Surrogate-model predictions

gallium monoarsenide, Si–C complex (Si(Ga)–C(i)) / estimated HSE06 / binding energy (positive if they attract) (Si_Ga(+1) + C_i(0) → Si_Ga–C_i(+1)) 0.48 eV
hexagonal lanthanum sesquioxide, Be–Fe complex (Be(La)–Fe(La)) / estimated HSE06 / binding energy (positive if they attract) (Be_La(0) + Fe_La(0) → Be_La–Fe_La(0)) 0.51 eV
elemental silicon, Mg–Te complex (Mg(Si)–Te(Si)) / surrogate HSE06 / binding energy (positive if they attract) (Mg_Si(-1) + Te_Si(+2) → Mg_Si–Te_Si(+1)) 1.87 eV
o-hafnium(IV) oxide [Pca2_1, #29], La–F complex (La(Hf)–F(i)) / estimated HSE06 / binding energy (positive if they attract) (La_Hf(-1) + F_i(-1) → La_Hf–F_i(-2)) 0.47 eV
germanium, In–K complex (In(Ge)–K(i)) / surrogate HSE06 / binding energy (positive if they attract) (In_Ge(-1) + K_i(+1) → In_Ge–K_i(0)) 0.43 eV
bixbyite diindium trioxide, Nb–O complex (Nb(In)–O(i)) / ML-predicted HSE06 / binding energy (positive if they attract) (between neutral defects) 2.58 eV
monoclinic indium gallium zinc oxide [P2/m, #10], Nb–Sb complex (Nb(Ga)–Sb(In)), chemically ordered alloy / surrogate HSE06 / binding energy (positive if they attract) (Nb_Ga(+2) + Sb_In(+2) → Nb_Ga–Sb_In(+4)) -1 eV
alpha-Al2O3 [R-3c], Ag on Al's site next to Y on Al's site / ML-predicted HSE06 / binding energy (positive if they attract) (Ag_Al(-2) + Y_Al(0) → Ag_Al–Y_Al(-2)) 0.23 eV
monoclinic zirconium(IV) oxide [P2_1/c, #14], F–W complex (F(O)–W(Zr)) / estimated HSE06 / binding energy (positive if they attract) (F_O(+1) + W_Zr(+1) → F_O–W_Zr(+2)) -0.2 eV
monoclinic hafnium zirconate [Pc, #7], B–Ge complex (B(Zr)–Ge(Zr)), chemically ordered alloy / ML-HSE06 / binding energy (positive if they attract) (B_Zr(+1) + Ge_Zr(+1) → B_Zr–Ge_Zr(+2)) 0.66 eV
beta-gallium sesquioxide [C2/m, #12], Zr–Co complex (Zr(Ga)–Co(i)) / estimated HSE06 / binding energy (positive if they attract) (Zr_Ga(+1) + Co_i(+2) → Zr_Ga–Co_i(+3)) -0.91 eV
zinc telluride, Sb–K complex (Sb(Zn)–K(i)) / surrogate HSE06 / binding energy (positive if they attract) (Sb_Zn(0) + K_i(+1) → Sb_Zn–K_i(+1)) 0.21 eV